| formula | symmetry | functional | tensile modulus [GPa] |
|---|---|---|---|
| ErTeIn2 | P4/mmm | ML-r²SCAN+rVV10 | 61 |
| GdOCl | P4/nmm | ML-r²SCAN+rVV10 | 110 |
| Al4Sc8Ca | I4/mmm | ML-DFT (r2SCAN) | 99 |
| Ca2Y18Hf3In3Rh3 | P4/mmm | ML-DFT (r2SCAN) | 71 |
| LiMg3Mn7SiO16 | P1 | ML-r²SCAN+U | 156 |
| AlNb3Sc2O12 | C2 | ML-DFT (r2SCAN) | 189 |
| MgNiTe | Cm | ML-r²SCAN+rVV10 | 85 |
| MgPt2Mn | P63/mmc | ML-DFT (r2SCAN) | 151 |
| YSb2S4 | P2/m | ML-DFT (r2SCAN) | 39.9 |
| VZr7C8 | Fm-3m | ML-DFT (r2SCAN) | 422 |
| MnCu2Zn3 | Cmcm | ML-DFT (r2SCAN) | 121 |
| Rh3Si2O10H3 | C2/m | ML-DFT (r2SCAN) | 155 |
| Rh4Ni3Mg12Sr2Ba | P-4m2 | ML-r²SCAN+rVV10 | 62 |
| IGaTeO6 | P42nm | ML-r²SCAN+U | 149 |
| AlPd2Mg3La2 | Cm | ML-DFT (r2SCAN) | 73 |
| NaSrCd2GeBi | P21/m | ML-DFT (r2SCAN) | 58 |
| Mg9Cd4In3Cu3Ag | C2/m | ML-DFT (r2SCAN) | 67 |
| Ge7F16 | Cc | ML-r²SCAN+rVV10 | 33.2 |
| Zn2AuTi2 | P4/mbm | ML-DFT (r2SCAN) | 173 |
| SnSc3As4 | Pmm2 | ML-DFT (r2SCAN) | 116 |
| MoCuO3F2 | P21/m | ML-DFT (r2SCAN) | 108 |
| MgZn2TeO6 | C2 | ML-DFT (r2SCAN) | 138 |
| FeSi3O8 | P63mc | ML-DFT (r2SCAN) | 112 |
| MnY2ScGe8 | Imm2 | ML-DFT (r2SCAN) | 119 |
| IrY5S4 | I4/mmm | ML-r²SCAN+rVV10 | 137 |
| BaPt4P2 | P42/mnm | ML-DFT (r2SCAN) | 115 |
| Cr8ZnBa7F40 | P1 | ML-r²SCAN+U | 67 |
| ZnTa9Y2S4 | P-3m1 | ML-DFT (r2SCAN) | 172 |
| PdN2 | P-3m1 | ML-DFT (r2SCAN) | 96 |
| CuAl2PN4 | Pmn21 | ML-r²SCAN+rVV10 | 305 |
| Bi8B2CrSi9O36 | Pm | ML-DFT (r2SCAN) | 95 |
| Ta12Ba4O19 | P4/m | ML-DFT (r2SCAN) | 280 |